Machine-learning estimates, not calculations

formula; functional; remark; work per unit area to separate the interface into two free surfaces [J m⁻²]
tetragonal Nb5Si3(100)/cubic Gd2Ti2O7(100); estimated r2SCAN+rVV10; this method failed a lab check: work of separation; 1.78